Estimates for ideal, clean interfaces

Fe(110) on Nb2C(0001) (anti-CdI2 structure) by ML-estimated r²SCAN+rVV10 (remark: this method has passed no lab check, and failed one on pairs that react) => work of separation 5.06 J/m^2
cubic MgPd(111) grown on hexagonal C(0001) by ML-estimated r²SCAN+rVV10 => work of separation 0.68 J/m^2
hexagonal ThNi2(0001) grown on cubic Bi2Ir2O7(111) by ML-estimated r²SCAN+rVV10 => work of separation 4.58 J/m^2
cubic Fe(110) grown on cubic TiNiSn(110) by ML-estimated r²SCAN+rVV10 (remark: this method failed a lab check: work of separation) => work of separation 4.35 J/m^2